{"compound": "FrClF3", "space_group": "I4/mmm", "method": "ML-r2SCAN shifted to the HSE06 gap", "refractive index at 589 nm": 1.74}
{"compound": "rubidium calcium lanthanum chloride RbCaLaCl6", "space_group": "P-31c", "method": "ML-r2SCAN+rVV10 shifted to the HSE06 gap", "refractive index at 589 nm": 1.61}